Predictions of a model fitted to DFT for materials that may not exist (not calculations).

Calculations on Sb and Sr on each other's sites in SrSbF7 [P21/m] (charge: 0) with ML-r²SCAN yield a site-exchange energy for two neighboring atoms of 4.60 eV.
Calculations on the interchange of one Ca atom and one Rh atom in cubic Co-Ca-Rh compound Co2CaRh [Fm-3m] (charge: 0) with ML-r²SCAN yield a site-exchange energy for two neighboring atoms of 1.50 eV.
With ML-r²SCAN, we obtain for the interchange of one Sn atom and one Ag atom in hexagonal Ce-Ag-Sn compound Ce5AgSn3 [P6_3/mcm] (charge: 0) a site-exchange energy for two neighboring atoms of 0.64 eV.
With ML-r²SCAN, we obtain for the interchange of one Ir atom and one Pt atom in orthorhombic platinum iridium oxide PtIrO4 [Pmmn] (charge: 0) a site-exchange energy for two neighboring atoms of 0.02 eV.
Calculations on the interchange of one Ca atom and one Mg atom in orthorhombic Ca-Mg-Ag compound Ca2Mg3Ag9 [C222] (charge: 0) with ML-r²SCAN yield a site-exchange energy for two neighboring atoms of 0.36 eV.
Calculations on the interchange of one Al atom and one Ga atom in cubic ordered Ga0.25Al0.75P [P-43m] (charge: 0) with ML-r²SCAN yield a site-exchange energy for two neighboring atoms of -0.06 eV.
Calculations on the interchange of one C atom and one Bi atom in trigonal CBi [P-3] (charge: 0) with ML-r²SCAN yield a site-exchange energy for two neighboring atoms of 5.33 eV.
With ML-r²SCAN, we obtain for the interchange of one Mo atom and one Ta atom in cubic Ta-Mo compound Ta3Mo [Pm-3n] (charge: 0) a site-exchange energy for two neighboring atoms of 0.04 eV.
Calculations on the interchange of one O atom and one Pb atom in rhombohedral Pb3RbOF5 [R-3m] (charge: 0) with ML-r²SCAN yield a site-exchange energy for two neighboring atoms of 4.31 eV.
Calculations on the interchange of one Zn atom and one Al atom in tetragonal Zn-Al compound Zn6Al [P4/nbm] (charge: 0) with ML-r²SCAN yield a site-exchange energy for two neighboring atoms of 0.15 eV.
Calculations on the interchange of one Rh atom and one Te atom in monoclinic RhTe3O8 [C2/c] (charge: 0) with ML-r²SCAN yield a site-exchange energy for two neighboring atoms of 2.36 eV.
With ML-r²SCAN, we obtain for the interchange of one Au atom and one Cu atom in monoclinic Pd-Cu-Au compound Pd4Cu3Au2 [C2/m] (charge: 0) a site-exchange energy for two neighboring atoms of 0.07 eV.
Calculations on the interchange of one Y atom and one Fe atom in orthorhombic iron yttrium germanide Fe8Y2Ge [Pmmn] (charge: 0) with ML-r²SCAN yield a site-exchange energy for two neighboring atoms of 2.02 eV.
Calculations on the interchange of one Ni atom and one Nb atom in triple perovskite Nb2NiBa3O9 (charge: 0) with ML-r²SCAN+U yield a site-exchange energy for two neighboring atoms of 1.32 eV.
With ML-r²SCAN, we obtain for the interchange of one Co atom and one Ru atom in cubic cobalt ruthenium silicide Co2RuSi [F-43m] (charge: 0) a site-exchange energy for two neighboring atoms of -0.24 eV.
Calculations on Au and Sn on each other's sites in Li2Sn3Hg4Au3 [Immm] (charge: 0) with ML-r²SCAN yield a site-exchange energy for two neighboring atoms of 0.37 eV.
Calculations on the interchange of one Bi atom and one W atom in Aurivillius-phase W2Bi2O9 [Pbcn] (charge: 0) with ML-r²SCAN yield a site-exchange energy for two neighboring atoms of 2.98 eV.
With ML-r²SCAN, we obtain for Li and In on each other's sites in LiInS2 [I-42d] (charge: 0) a site-exchange energy for two neighboring atoms of 1.19 eV.
Calculations on Ge and Sr on each other's sites in Sr2NiGe4Ru [P4/mmm] (charge: 0) with ML-r²SCAN yield a site-exchange energy for two neighboring atoms of 3.19 eV.
Calculations on Sn and N on each other's sites in Ti4Sn3N [Pm-3m] (charge: 0) with ML-r²SCAN yield a site-exchange energy for two neighboring atoms of 3.12 eV.
With ML-r²SCAN, we obtain for the interchange of one In atom and one Nb atom in cubic Nb-In compound NbIn3 [Pm-3m] (charge: 0) a site-exchange energy for two neighboring atoms of 1.87 eV.
Calculations on the interchange of one Sr atom and one La atom in monoclinic strontium lanthanum niobium oxide Sr2LaNbO6 [C2/m] (charge: 0) with ML-r²SCAN yield a site-exchange energy for two neighboring atoms of 0.79 eV.
Calculations on the interchange of one Pd atom and one V atom in monoclinic Mo-V-Pd compound Mo4VPd [C2/m] (charge: 0) with ML-r²SCAN yield a site-exchange energy for two neighboring atoms of 0.32 eV.
Calculations on the interchange of one Ba atom and one P atom in orthorhombic Ba8P3N [C222] (charge: 0) with ML-r²SCAN+rVV10 yield a site-exchange energy for two neighboring atoms of 3.33 eV.